Output of a DFT surrogate for real and hypothetical materials (not calculations).

[ML-r2SCAN with HSE06 band edges] Ta5B6/c-BN(110) metal-semiconductor junction (remark: this method failed a lab check): Schottky barrier to the conduction band = 3.06 eV